Estimates, from a fitted model

Table. ML-estimated band-gap energy [electron volts].
KTbS2O8 = 7.4
MnSF [C2/m] = 2.8
Pb0.8Zn0.2Cl2 = 4.3
AsSeCl = 2.2
Sb5.88V0.12H7O6 = 2.1
Ti0.84Si0.16O2 = 3.2
BaZrS1.35Se1.65 = 1.5
Ba2SmV5Cu4O20 = 1.7
Sr1.712Ba0.1H2.618Br = 3.3
Bi10Se14S = 0.51
SnSe0.67S0.3Br0.0225I0.0075 = 1.0
KCoSb = 0.39
Te0.92O0.08 = 0.50
GaSi2 = 0.8
Rb2CdGe3Se8 [P212121] = 2.2
KCr4N8 = 1.0
Ba6La2Fe2B6O21 = 2.8
Ba1.764H2.529I0.3Br0.7 = 3.1
ScCu(TaSe3)2 = 0.51
AsTeCl3F6 = 3.8
Sr6Zn2Sb4SO21 = 4.4
Ce7.84Sm0.16Sb2S15 = 1.9
AgTaWO6 = 3.3
CaGd0.4Pr1.6O4 = 4.9